Surrogate-model predictions

A tungsten dopant on a hafnium site adjacent to an interstitial cobalt atom (W_Hf–Co_i) in ferroelectric orthorhombic HfO2 was studied in ML-predicted hybrid DFT (HSE06), where its E_bind (positive means attraction) for Fermi level at the host's own trapped hole's level equals -0.79 eV.